Estimates from a network trained on simulations for possibly hypothetical materials (not simulated directly)

Sc6TeO12 in R-3, magnesium-on-scandium substitution, at the chemical potential limit most favorable to the defect by ML-r2SCAN with HSE06 band edges (remark: further charges may be stable) → energy of defect formation with the Fermi level at the gap centre 0.1 eV
CdBa2Si6O12N2 in P-3 by ML-DFT (r2SCAN) (remark: without LO-TO splitting) → highest-frequency Γ mode without LO–TO splitting 1136 cm^-1
La0.5Y0.5Sc0.25In0.75O3/Ba0.5Ca0.5ZrO3 on Ca0.5Pb0.5HfO3(001) by an ML model of a dielectric-dependent hybrid with spin–orbit coupling (remark: this method failed a lab check) → electron barrier from the first layer into the second layer -0.5 eV
body-centered tetragonal In(110) contact on trigonal InSiTe3(0001) by ML-r2SCAN+rVV10 with HSE06 band edges (remark: this method failed a lab check) → E_c − E_F at the interface 0.0 eV